# Properties predicted by machine learning for known or invented materials (not first-principles results)

Q: What does ML-DFT (r2SCAN) give for Y2MgAu4Ga3 (P-4m2, tetragonal)?
A: The predicted band gap is 0.00 eV.

Q: What does ML-DFT (r2SCAN) give for Zr2CuSi (Pmc2_1, orthorhombic)?
A: The predicted band gap is 0.00 eV.

Q: What does ML-DFT (r2SCAN) give for NbMnAs (Pnma, orthorhombic)?
A: The predicted band gap is 0.00 eV.

Q: What does ML-r²SCAN+rVV10 give for RbK2TaSe4 (I-42m, tetragonal)?
A: The predicted band gap is 2.37 eV.